Machine-learning estimates, not calculations

compound & space group & case & method & remark & result \\
\hline
MgO & Fm-3m & Sn migration by the interstitial mechanism, rock-salt, charge 0 & surrogate r²SCAN & - & migration barrier 0.87 eV \\
bixbyite yttria & - & Ge_{i} migration, q=+2 & ML-predicted r²SCAN & - & migration barrier 1.5 eV \\
c-boron nitride & - & B_{i}–Cu_{i} center & ML-estimated HSE06 & shallow levels aren't counted & (2+/+) defect level above the top of the valence band 3.11 eV \\
La2O3 & P-3m1 & P migration by the vacancy mechanism, hexagonal, on O's site, paired with a vacancy of O, charge -1 & ML-predicted r²SCAN & - & migration barrier 2.69 eV \\
alpha-Al2O3 & R-3c & Ga on O's site next to N on O's site & estimated HSE06 & - & binding energy E_b (positive if bound) for (Ga_{O}-N_{O})^{2-} formed from Ga_{O}^{-} + N_{O}^{-} -0.04 eV \\
m-hafnia & - & Re_{Hf}–Zr_{Hf} center & ML-HSE06 & shallow levels aren't counted & (0/-) defect level above the top of the valence band 4.83 eV \\
3C-silicon carbide & - & pair made of a C antisite on the Si site and a vanadium substitutional on C & ML-HSE06 & - & binding energy E_b (positive if bound) for E_F at midgap 1.68 eV \\
β-silicon nitride & P63/m, hexagonal & S_{N}–H_{i} center & ML-predicted HSE06 & - & binding energy E_b (positive if bound) for E_F at the VBM -0.6 eV \\